Rough figures, taken from calculations and perturbed at random.

For S migration by the vacancy mechanism in InGaAs2 (P-4m2, ordered zinc-blende, on As's site, paired with a vacancy of As, charge +2) (remark: The search reached its limit of time before it had tried every likely hop, so a lower path is likelier than usual; The guest and the vacancy have formal charges of one sign, so they may repel, and be kept together only by the definition), the migration barrier Em in the [0 1 0] direction expected from approximate HSE06 is 2.6 eV.
If you need the migration barrier for 3D diffusion for migration of the Mg_{Au}–Va_{Au} pair in gold, approximate r2SCAN gives 0.23 eV.
In approximate r2SCAN, the migration barrier in the (0 0 1) plane associated with migration of the Cl_{O}–Va_{O} pair in corundum alumina (singly positive) (remark: At the highest saddle the closed shell isn't the lowest electronic state) is 4.9 eV.
The approximate HSE06 result for the migration barrier in the (0 0 1) plane of Hf diffusing interstitially in hexagonal lanthanum oxide (net charge +4) is about 0.72 eV.
For migration of the S_{N}–Va_{N} pair in hexagonal boron nitride (doubly positive) (remark: The guest and the vacancy have formal charges of one sign, so they may repel, and be kept together only by the definition; At the highest saddle the closed shell isn't the lowest electronic state), the migration barrier for 3D diffusion at the approximate HSE06 level of theory is about 5.52 eV.
If approximate HSE06 is used for He diffusing interstitially in ordered zinc-blende In0.5Ga0.5As (net charge 0), the resulting migration barrier in the (0 0 1) plane is about 0.02 eV.
If you need the migration barrier for 3D diffusion for Ru diffusing interstitially in bixbyite scandium oxide (singly positive, unpaired electrons: 1), approximate HSE06 gives 2.15 eV.
The entry for Mo diffusing interstitially in rutile germanium dioxide (doubly positive, unpaired electrons: 2) records the approximate r2SCAN migration barrier Em in the [0 0 1] direction as 1.91 eV.
Density functional theory with approximate r2SCAN puts the migration barrier for 3D diffusion for migration of the Ga_{Ni}–Va_{Ni} pair in nickel at about 0.9 eV.
Question: For vanadium diffusing interstitially in θ-alumina (doubly positive, unpaired electrons: 3) (remark: r2SCAN's barrier changed by +0.36 eV from the smaller supercell to the larger, so it may not be converged in the cell's size; By the program's test, r2SCAN's top is a crossing of two electronic states, and not a smooth saddle), what is the migration barrier Em in the [0 1 0] direction in approximate HSE06? Answer: about 0.8 eV.
What does approximate HSE06 give for the migration barrier for 3D diffusion of Ca diffusing interstitially in magnesium oxide (doubly positive) (remark: r2SCAN's barrier changed by -0.37 eV from the smaller supercell to the larger, so it may not be converged in the cell's size; In r2SCAN a form with the displaced host atom further from the guest, or the host further rearranged, lies up to 0.2 eV below the lowest compact form)? about 1.9 eV.
We consider Zr diffusing interstitially in zinc oxide (net charge +4) (remark: In r2SCAN another form that isn't compact lies up to 0.4 eV below the one that the barrier counts from), for which the approximate r2SCAN migration barrier in the (0 0 1) plane is about 1.3 eV.
Within approximate HSE06, the migration barrier for 3D diffusion for S diffusing interstitially in cadmium telluride (net charge 0) (remark: The final single points moved r2SCAN's barrier by +0.14 eV, so it depends on the k-points, or on which electronic state a run finds) comes to about 0.0 eV.
For C diffusing interstitially in rhombohedral lanthanum aluminate (net charge +4), the migration barrier in the (0 0 1) plane expected from approximate r2SCAN is 1.57 eV.
Approximate HSE06 migration barrier in the (0 0 1) plane for H migration by the interstitial mechanism in BN (P63/mmc, hexagonal, charge -1): 0.19 eV.
[approximate r2SCAN] The migration barrier in the (0 0 1) plane for migration of the F_{O}–Va_{O} pair in wurtzite beryllium oxide (triply positive) (remark: The guest and the vacancy have formal charges of one sign, so they may repel, and be kept together only by the definition) is about 2.4 eV.
As for F migration by the interstitial mechanism in HfO2 (P21/c, monoclinic, charge -1), the migration barrier in the (1 0 0) plane with approximate r2SCAN comes out at 1.44 eV.
